| Formula | Space group | Theory | Incompressibility [GPa] |
|---|---|---|---|
| CsSe8Ti5 | C2/m | ML-r²SCAN+rVV10 | 55 |
| HfMn2O6 | P-31m | ML-r²SCAN+rVV10 | 238 |
| BaPaSi2 | Cmcm | ML-r²SCAN | 60 |
| Ag2HfS4Sn | Pmn21 | ML-r²SCAN | 40.7 |